## GeZn2Ti6 (space group P4/mmm)
ML-r²SCAN results
interband ε2 at 0.75 eV: 40.9

## La4ScN5 (space group I4/m)
ML-r²SCAN results
interband ε2 at 0.75 eV: 4.11

## La2NiPd3Ge2 (space group P3m1)
ML-r²SCAN results
interband ε2 at 0.75 eV: 27.1

## Sr5AuAl2 (space group I4/mcm)
ML-r²SCAN results
interband ε2 at 0.75 eV: 36.8

## TaIrSi (space group Pnma)
ML-r²SCAN results
interband ε2 at 0.75 eV: 23.3

## Dy4CoCu3 (space group Pmm2)
ML-r²SCAN results
interband ε2 at 0.75 eV: 55

## YLu6Ga19Ni6 (space group Immm)
ML-r²SCAN results
interband ε2 at 0.75 eV: 38.8

## La2NiPd3Ge4 (space group P-4m2)
ML-r²SCAN results
interband ε2 at 0.75 eV: 39.2